Estimates from a network trained on simulations for known or invented materials.

Formula	Space group	System	Theory	Remark	Result
Cu(001) on ZrO2(001) (baddeleyite structure)	-	-	ML-r²SCAN+rVV10 with HSE06 band edges	-	barrier height Φ_Bn 1.20 eV
AgInSnSe3	Cmcm, #63	-	ML-HSE06	-	predicted electronic band gap 0.93 eV
nickel(II) nitrate	P-1, #2	-	ML-r²SCAN0	without LO-TO splitting	highest phonon wavenumber at q = 0 (without LO–TO splitting) 1658 cm⁻¹
Ca2Mg3Ga10Sn5N20	Cm	-	ML-r2SCAN	-	κ_L (avg., isotopically pure, 300 K, r2SCAN-BTE) 21.0 W/(m·K)
CoTaWO6	P42nm	-	ML-HSE06	-	predicted electronic band gap 1.74 eV
NiMnTeBr6	P42nm, #102	-	ML-r²SCAN+U and HSE06	-	static dielectric constant ε_0 9.4
(11-22) Hf5InSb3 surface	P63/mcm, #193	-	ML-RPBE	-	adsorption energy of OH calculated with the RPBE functional -1.94 eV
InAlAs (In fraction 0.5)/Hg0.0625Zn0.875Cd0.0625Se0.4375Te0.5625 heterojunction (substrate: InP(001))	-	-	ML-HSE06 + SOC	this method failed a lab check	ΔE_c (Hg0.0625Zn0.875Cd0.0625Se0.4375Te0.5625 relative to In0.5Al0.5As) 0.23 eV
BaRh2Al5	P21, #4	-	ML-r2SCAN	-	plasma frequency 3.26 eV
YAgMgF6	P42nm, #102	-	ML-r2SCAN	-	effective mass of electrons 0.63 m₀
LaAsSn	P4/nmm, #129	-	ML-HSE06	-	predicted electronic band gap 0.00 eV
amorphous SiO2-Ta2O5-TiO2 (molar ratio 71.7:15.6:12.7)	-	-	ML-r2SCAN	a learned potential made the glass	ΔE_f -2.94 eV/atom
amorphous Al2O3-La2O3-SiO2-TiO2 (molar ratio 39.7:19:31.7:9.5)	-	-	ML-r2SCAN	a learned potential made the glass	ΔE_f -3.27 eV/atom
amorphous Ga2O3-Sc2O3-ZrO2-ZnO (molar ratio 43.1:19.5:24.4:13)	-	-	ML-r2SCAN	a learned potential made the glass	static dielectric constant ε_0 15.3
C4H5CdClN2O3	P21/c, #14	-	ML-r²SCAN+rVV10	-	predicted electronic band gap 4.09 eV
BaZn(BO3)F	P-6, #174	La(Ba) center, Δμ at the growth limit of lowest defect ΔH_f	ML-r²SCAN with HSE06 band edges	further charges may be stable	defect formation enthalpy with the Fermi energy at midgap -0.08 eV
Sc8Ga2C3S3	R-3m, #166	-	ML-r2SCAN	-	predicted electronic band gap 0.00 eV
Cu2HgSiS4	I-42m, #121	Cu(Hg) center	ML-r²SCAN+rVV10 with HSE06 band edges	further charges may be stable	E(0/1-) - E_VBM 0.17 eV
cubic SrN2O6(111) with a stannite Cu2CdSnTe4(101) overlayer	-	-	ML-r²SCAN+rVV10 with HSE06 band edges	-	ΔE_v (Cu2CdSnTe4 relative to SrN2O6) 4.76 eV
InP/AlAsP (P fraction 0.5) heterojunction (substrate: GaAs(110))	-	-	ML-HSE06 + SOC	this method failed a lab check	ΔE_v (InP relative to AlAs0.5P0.5) 0.49 eV
Y6Rh2Au	Immm, #71	-	ML-r2SCAN	-	predicted electronic band gap 0.00 eV
MgSe2	Pa-3, #205	-	ML-r2SCAN	-	effective mass of holes 0.95 m₀
molybdenum containing dissolved tin at 800 kelvin	-	-	ML-r2SCAN	-	Gibbs free energy of grain boundary segregation -0.89 eV
CaS	Fm-3m	(100) surface	ML-r2SCAN	-	ionization potential 5.07 eV